| Compound | Symmetry | System | Functional | Remark | Transition level above valence band (+1/0) [eV] |
|---|---|---|---|---|---|
| Ra2CdReO6 | Fm-3m | In on Cd's site | ML-r²SCAN with HSE06 band edges | further charges may be stable | 1.38 |
| Cu₄F₈Hg₃O₇Si₂ | C222₁, No. 20 | missing silicon atom (VSi) | ML-hybrid DFT (HSE06) | further charges may be stable | 1.03 |
| SnSr₂ | Pnma, No. 62 | substitutional europium impurity at the strontium site (EuSr) | ML-r²SCAN with HSE06 band edges | further charges may be stable | 0.09 |
| CdGeN₂ | I-42d, No. 122 | substitutional oxygen impurity at the nitrogen site (ON) | ML-r²SCAN with HSE06 band edges | further charges may be stable | 2.02 |
| Ca2Y3NpN6 | C2/m | Si on Np's site | ML-hybrid DFT (HSE06) | further charges may be stable | 0.44 |
| Nb2Pd3Se8 | Pbam | Ce on Pd's site | ML-DD-RSH-CAM | further charges may be stable | 0.77 |
| Cl₈Li₆Sr | Fm-3m, No. 225 | substitutional lanthanum impurity at the strontium site (LaSr) | ML-hybrid DFT (HSE06) | further charges may be stable | 5.70 |
| CuO₆Y₃ | P-1, No. 2 | hydrogen interstitial (Hᵢ) | ML-hybrid DFT (HSE06) | further charges may be stable | 1.08 |
| AgGaO2 | R-3m | F on O's site | ML-hybrid DFT (HSE06) | further charges may be stable | 1.99 |
| AgLaTe2 | R-3m | Zr on La's site | ML-hybrid DFT (HSE06) | further charges may be stable | 1.04 |
| Hf₃N₂O₃ | Cm, No. 8 | substitutional chlorine impurity at the oxygen site (ClO) | ML-r²SCAN with HSE06 band edges | further charges may be stable | 3.67 |
| MnS | P6₃mc, No. 186 | substitutional bromine impurity at the sulfur site (BrS) | ML-r²SCAN with HSE06 band edges | further charges may be stable | 3.00 |
| O₂Si | I-42d, No. 122 | substitutional carbon impurity at the oxygen site (CO) | ML-hybrid DFT (HSE06) | further charges may be stable | 1.76 |
| Nb₂O₅ | P4₁2₁2, No. 92 | substitutional fluorine impurity at the oxygen site (FO) | ML-hybrid DFT (HSE06) | further charges may be stable | 3.66 |
| SZn | R3m, No. 160 | substitutional zirconium impurity at the zinc site (ZrZn) | ML-hybrid DFT (HSE06) | further charges may be stable | 2.81 |
| B₅O₁₂Tm₃ | Pmna, No. 53 | substitutional carbon impurity at the oxygen site (CO) | ML-r²SCAN with HSE06 band edges | further charges may be stable; 4f levels left out | 2.59 |